Values estimated by a neural network for possibly hypothetical materials (not first-principles results).

Mo₃O₅ (molybdenum oxide) in P2/c was studied in ML-r²SCAN+U shifted to the HSE06 gap, where its ideal PCE at 0.5 μm absorber thickness (direct transitions only) equals 22.6 %.

Within ML-r²SCAN+U shifted to the HSE06 gap, CuFeSr₂Na₂O₈ in P1̄ is found to have an ideal PCE at 0.5 μm absorber thickness (direct transitions only) of 26.5 %.

CrFeH₃₂C₃₃ClO₆ in Pmna was studied in ML-r²SCAN+rVV10 shifted to the HSE06 gap, where its ideal PCE at 0.5 μm absorber thickness (direct transitions only) equals 2.1 %.

C₃₅H₂₄N₂O₁₄Pt₂ in P1̄ was studied in ML-r²SCAN+rVV10 shifted to the HSE06 gap, where its ideal PCE at 0.5 μm absorber thickness (direct transitions only) equals 6.6 %.

FrRa(BH4)3 in P21212 was studied in ML-r²SCAN shifted to the HSE06 gap, where its ideal PCE at 0.5 μm absorber thickness (direct transitions only) equals 0.0 %.

BaP₂O₆ in P6₃/mcm was studied in ML-r²SCAN shifted to the HSE06 gap, where its ideal PCE at 0.5 μm absorber thickness (direct transitions only) equals 0.0 %.

C₁₅H₁₄V₂OBi in P1̄ was studied in ML-r²SCAN+rVV10 shifted to the HSE06 gap, where its ideal PCE at 0.5 μm absorber thickness (direct transitions only) equals 2.6 %.

La3CrS6 in Pnnm was studied in ML-r²SCAN+rVV10 shifted to the HSE06 gap, where its ideal PCE at 0.5 μm absorber thickness (direct transitions only) equals 14.1 %.

Within ML-r²SCAN shifted to the HSE06 gap, Ca₃MgSi₁₀O₆N₁₂ in P1 is found to have an ideal PCE at 0.5 μm absorber thickness (direct transitions only) of 0.0 %.

Within ML-r²SCAN shifted to the HSE06 gap, HfBaP₂O₈ in P222₁ is found to have an ideal PCE at 0.5 μm absorber thickness (direct transitions only) of 0.0 %.

BaLa₂Ga₂As₄ (barium lanthanum gallium arsenide) in Pbcn was studied in ML-r²SCAN shifted to the HSE06 gap, where its ideal PCE at 0.5 μm absorber thickness (direct transitions only) equals 11.4 %.

Within ML-r²SCAN shifted to the HSE06 gap, OsPb₃O₄I₂ in Amm2 is found to have an ideal PCE at 0.5 μm absorber thickness (direct transitions only) of 17.6 %.

Bi₂TeS₂ in P321 was studied in ML-r²SCAN shifted to the HSE06 gap, where its ideal PCE at 0.5 μm absorber thickness (direct transitions only) equals 27.6 %.

InBaTe₂F in P4/mmm was studied in ML-r²SCAN+rVV10 shifted to the HSE06 gap, where its ideal PCE at 0.5 μm absorber thickness (direct transitions only) equals 9.9 %.

Within ML-r²SCAN+rVV10 shifted to the HSE06 gap, LiIn2GaAs2Se2 in P-4m2 is found to have an ideal PCE at 0.5 μm absorber thickness (direct transitions only) of 29.8 %.

CaYCuSe3 in Cmcm was studied in ML-r²SCAN+rVV10 shifted to the HSE06 gap, where its ideal PCE at 0.5 μm absorber thickness (direct transitions only) equals 10.3 %.

Bi₃InLi₄Na₈Br₂₄ in P1̄ was studied in ML-r²SCAN shifted to the HSE06 gap with spin–orbit coupling, where its ideal PCE at 0.5 μm absorber thickness (direct transitions only) equals 3.9 %.

Zr₂Lu₂Sr₅Te₂O₁₈ in P1̄ was studied in ML-r²SCAN shifted to the HSE06 gap, where its ideal PCE at 0.5 μm absorber thickness (direct transitions only) equals 0.0 %.

Gd₂Sn₃O₈ (gadolinium tin oxide) in P1̄ was studied in ML-r²SCAN+U shifted to the HSE06 gap, where its ideal PCE at 0.5 μm absorber thickness (direct transitions only) equals 3.7 %.

SrPaBr₆ (strontium protactinium bromide) in C2/c was studied in ML-r²SCAN+rVV10 shifted to the HSE06 gap, where its ideal PCE at 0.5 μm absorber thickness (direct transitions only) equals 0.2 %.

C14H10O2N4 in P-1 was studied in ML-r²SCAN+rVV10 shifted to the HSE06 gap, where its ideal PCE at 0.5 μm absorber thickness (direct transitions only) equals 1.6 %.

LiTlCaS₃ (lithium thallium calcium sulfide) in Pm was studied in ML-r²SCAN shifted to the HSE06 gap, where its ideal PCE at 0.5 μm absorber thickness (direct transitions only) equals 17.4 %.

Li3LuSnMo2O11 in C2 was studied in ML-r²SCAN shifted to the HSE06 gap, where its ideal PCE at 0.5 μm absorber thickness (direct transitions only) equals 0.1 %.

Ga₂Sr₄SiO₉ in P321 was studied in ML-r²SCAN shifted to the HSE06 gap, where its ideal PCE at 0.5 μm absorber thickness (direct transitions only) equals 0.0 %.